| compound | space group | functional | plasma frequency [eV] |
|---|---|---|---|
| ZrGaZn2 | F-43m | ML-DFT-r2SCAN | 5.46 |